Estimates for ideal, clean interfaces

Immm Nb3B4(001) on Fm-3m ThN(111) was studied in surrogate r²SCAN+rVV10, where its work of separation equals 3.48 J/m².
Pm3̄n Nb₃Sn(110) on Pca2₁ HfO₂(100) was studied in surrogate r²SCAN+rVV10 (remark: this method failed a lab check: work of separation), where its work of separation equals 2.23 J/m².
Within surrogate r²SCAN+rVV10, Fm3̄m SrF₂(110) on Pca2₁ HfO₂(110) is found to have a work of separation of 1.3 J/m².
P2₁2₁2₁ ZnO₂H₂(001) on P2₁2₁2₁ GeF₂(101) was studied in surrogate r²SCAN+rVV10, where its work of separation equals 0.73 J/m².
Fd3̄m LaRu₂(100) on Pnma Ru₂Si(100) was studied in surrogate r²SCAN+rVV10, where its work of separation equals 4.53 J/m².
Within surrogate r²SCAN+rVV10, Fm3̄m ZrC(100) on P6₃/m Nb₃S₄(101̄0) is found to have a work of separation of 1.81 J/m².
P6₃/mmc Nb₂GaC(0001) on P6₃mc GaN(112̄0) was studied in surrogate r²SCAN+rVV10 (remark: this method failed a lab check: work of separation), where its work of separation equals 3.23 J/m².
Within surrogate r²SCAN+rVV10, P6₃/mmc WS₂(0001) on P4mm BaTiO₃(100) is found to have a work of separation of 0.57 J/m².
Within surrogate r²SCAN+rVV10, Fm-3m TiC(100) on P-3m1 Ta2C(10-10) is found to have a work of separation of 4.79 J/m².
Pm3̄m CoAl(100) on P2₁/c MoO₂(010) was studied in surrogate r²SCAN+rVV10, where its work of separation equals 2.91 J/m².
P-4m2 AlInAs2(100) [zincblende (110)] on R-3m SrZrN2(10-14) was studied in surrogate r²SCAN+rVV10, where its work of separation equals 0.93 J/m².
Sn(100) on a C49-structured TiSi₂(111) substrate was studied in surrogate r²SCAN+rVV10 (remark: this method has passed no lab check, and failed one on pairs that react), where its work of separation equals 1.23 J/m².
P4₂/mnm RuO₂(110) on F4̄3m ScNiBi(110) was studied in surrogate r²SCAN+rVV10 (remark: this method failed a lab check: work of separation), where its work of separation equals 2.61 J/m².
Within surrogate r²SCAN+rVV10, P4/mbm Nb₃Si₂(110) on P4̄m2 AlInAs₂(100) [zincblende (110)] (remark: this method failed a lab check: work of separation) is found to have a work of separation of 2.48 J/m².
Within surrogate r²SCAN+rVV10, Fm-3m NaBr(110) on F-43m ZrCoBi(110) is found to have a work of separation of 0.97 J/m².
Within surrogate r²SCAN+rVV10, P3̄m1 Ti₂O(0001) on F4̄3m SiC(111)B (remark: this method failed a lab check: work of separation) is found to have a work of separation of 6.6 J/m².
P6₃/mmc TiSe(101̄0) on C2 Ni₅Ge₃(110) was studied in surrogate r²SCAN+rVV10, where its work of separation equals 1.73 J/m².
Fm3̄m TbAs(100) on P4/mmm MnPd(001) was studied in surrogate r²SCAN+rVV10, where its work of separation equals 3.19 J/m².
Within surrogate r²SCAN+rVV10, Pm3̄m BaNbO₃(110) on Pnma ZrGe(001) is found to have a work of separation of 1.17 J/m².
Within surrogate r²SCAN+rVV10, Cmcm CaTi₂O₄(001) on P2₁2₁2₁ ZnO₂H₂(001) (remark: this method failed a lab check: work of separation) is found to have a work of separation of 1.7 J/m².
Im3̄m Cr(111) on P3̄m1 Ni₂In₃(0001) was studied in surrogate r²SCAN+rVV10, where its work of separation equals 3.56 J/m².
Fm3̄m GdSb(100) on Cmcm ScGe₂(010) was studied in surrogate r²SCAN+rVV10, where its work of separation equals 1.45 J/m².
I4₁md NbAs(001) on Pmmn Cu₃Al(100) was studied in surrogate r²SCAN+rVV10, where its work of separation equals 3.95 J/m².
Pm3̄m SmRh(110) on Fm3̄m PtIn₂(111) was studied in surrogate r²SCAN+rVV10, where its work of separation equals 1.97 J/m².
Fm3̄m Co₂FeAl(110) on I4/mmm Cs₂HgO₂(110) was studied in surrogate r²SCAN+rVV10 (remark: this method failed a lab check: work of separation), where its work of separation equals 1.48 J/m².
P-4m2 HgCdTe2(001) [zincblende (100)] on Pa-3 MgSe2(100) was studied in surrogate r²SCAN+rVV10, where its work of separation equals 0.47 J/m².
Fm3̄m HoTe(100) on Imma Zn₂SnO₄(001) [spinel (100)] was studied in surrogate r²SCAN+rVV10 (remark: this method failed a lab check: work of separation), where its work of separation equals 2 J/m².
Pm3̄m ErMg(100) on I4̄2m Cu₂ZnGeS₄(001) was studied in surrogate r²SCAN+rVV10 (remark: this method failed a lab check: work of separation), where its work of separation equals 3.84 J/m².
Within surrogate r²SCAN+rVV10, P-3m1 ZrTe2(0001) on P63/mmc NiSb(10-10) is found to have a work of separation of 0.37 J/m².
Within surrogate r²SCAN+rVV10, Fm3̄m PbTe(100) on R3̄m BaTiF₆(101̄0) is found to have a work of separation of 0.2 J/m².
Within surrogate r²SCAN+rVV10, Pm3̄m YbPd(110) on I4₁md NbAs(001) is found to have a work of separation of 2.83 J/m².
Cmcm HfGe₂(010) on Fm3̄m PtSn₂(110) was studied in surrogate r²SCAN+rVV10, where its work of separation equals 1.93 J/m².